These calculated values have been blurred a little, so none is exact.

The table lists the approximate PBE0 charge-state transition level (+1/0) referenced to the VBM for Mg on Sc's site next to interstitial H in cubic Sc2O3 (Ia-3) as 0.5 eV.
Result for a N_O-Ti_Hf pair in ordered Hf0.5Zr0.5O2 (#7, compositionally ordered alloy), approximate hybrid DFT (HSE06) level, charge-state transition level (+3/+1) referenced to the VBM: 2.08 eV.
For a B_Al-N_i pair in AlN (remark: the host may rearrange around B_Al–N_i(-3); B_Al–N_i(-3) may not be converged), the charge-state transition level (-1/-3) referenced to the VBM expected from approximate DFT (r2SCAN) is about 4.78 eV.
For the charge-state transition level (-3/-5) referenced to the VBM for a P_Si-V_Hf pair in hafnon (HfO4Si) (remark: P_Si–v_Hf(-5) may not be converged; P_Si–v_Hf can rearrange into a lower defect), the approximate PBE0 value is about 7.26 eV.
Approximate PBE0 puts the charge-state transition level (+1/0) referenced to the VBM for a Ge_Al-V_O pair in alpha-Al2O3 (#167) (remark: Ge_Al–v_O can rearrange into a lower defect) at 5.90 eV.
For Au on Si's site next to B on Si's site in diamond cubic Si (Fd-3m), the charge-state transition level (-1/-2) referenced to the VBM expected from approximate DFT (r2SCAN) is about 1.43 eV.
For the charge-state transition level (-1/-2) referenced to the VBM of a V_Mo center in 2H-MoS2 (#194), approximate DFT (r2SCAN) yields about 0.42 eV.
This section concerns an Al_Ga-Li_Zn pair in GaInO4Zn (#10, compositionally ordered alloy), whose charge-state transition level (+1/0) referenced to the VBM in approximate hybrid DFT (HSE06) is about 0.2 eV.
According to approximate DFT (r2SCAN), the charge-state transition level (-1/-3) referenced to the VBM for a Si_Zr-Y_Zr pair in monoclinic O2Zr (#14) (remark: some electrons of Si_Zr–Y_Zr(-3) may be the host's own) equals about 3.99 eV.
If approximate PBE0 is used for a C_O-Li_i pair in alpha-quartz O2Si (#154) (remark: C_O–Li_i(+1) is lower with its parts further apart), the resulting charge-state transition level (+1/0) referenced to the VBM is 3.76 eV.
With exchange and correlation described by approximate DFT (r2SCAN), the charge-state transition level (+1/0) referenced to the VBM for a N_O-Sc_Hf pair in ordered Hf0.5Zr0.5O2 (#7, compositionally ordered alloy) is 1.29 eV.
The value we adopt for the approximate DFT (r2SCAN) charge-state transition level (0/-1) referenced to the VBM of a Sc_Ga-V_Ga pair in GaN (remark: Sc_Ga–v_Ga can rearrange into a lower defect) is 0.60 eV.
Approximate DFT (r2SCAN) charge-state transition level (-1/-2) referenced to the VBM for N on O's site next to N on O's site in MgO (Fm-3m): about 2.72 eV.
